Calculated results with some random noise added

| Compound | System | Functional | +1/-1 thermodynamic level (from VBM) [eV] |
|---|---|---|---|
| theta-Al2O3 | Si on Al's site | approximate HSE06 | 6.5 |